Gd3NCl6(001) surface (P-1)
functional: ML-r2SCAN
valence band maximum below the vacuum level: 7.29 eV

LaNaZnO3 (P21/m), (21-1) surface
functional: ML-r2SCAN+rVV10
valence band maximum below the vacuum level: 4.48 eV

α-neodymium metaborate(133) surface
functional: ML-r2SCAN
remark: 4f levels left out
valence band maximum below the vacuum level: 6.71 eV

Tl2PbSe2(0001) surface (R-3m)
functional: ML-r2SCAN+rVV10
valence band maximum below the vacuum level: 3.78 eV

InTbN2 (P3m1), (11-20) surface
functional: ML-r2SCAN
remark: 4f levels left out
valence band maximum below the vacuum level: 4.18 eV

K3Rb3Sn3BiTe9(100) surface (P213)
functional: ML-r2SCAN+rVV10
valence band maximum below the vacuum level: 4.27 eV

MgLaEuSbO6(-112) surface (P-1)
functional: ML-r2SCAN
valence band maximum below the vacuum level: 2.90 eV

BaZrTeO6(0001) surface (P312)
functional: ML-r2SCAN
valence band maximum below the vacuum level: 4.83 eV